A fitted model's guesses for possibly hypothetical materials (not first-principles results):

Fm-3m ZrC(100) on P63mc GaN(10-10) | ML-r2SCAN+rVV10 with HSE06 band edges (remark: this method failed a lab check) | Ec − EF at the interface: 1.27 eV
Mg3P2(100) contacted by Ag2F(10-10) | ML-r2SCAN+rVV10 with HSE06 band edges (remark: this method failed a lab check) | Ec − EF at the interface: 1.34 eV
TlSbTe2(0001) contacted by TaSb2(001) | ML-r2SCAN+rVV10 with HSE06 band edges (remark: this method failed a lab check) | Ec − EF at the interface: -0.17 eV
InP(100) contacted by TaNi3(010) | ML-r2SCAN+rVV10 with HSE06 band edges (remark: this method failed a lab check) | Ec − EF at the interface: 0.59 eV